Crystal  Space group  Functional  Result
Rb₁₅CrBF₄Br₉Cl₆  R3m, No. 160  ML-HSE06  estimated E_g (with SOC) 3.47 eV
NaAuO₂  R3m, No. 160  ML-r²SCAN+rVV10  energy of cohesion 3.50 eV atom⁻¹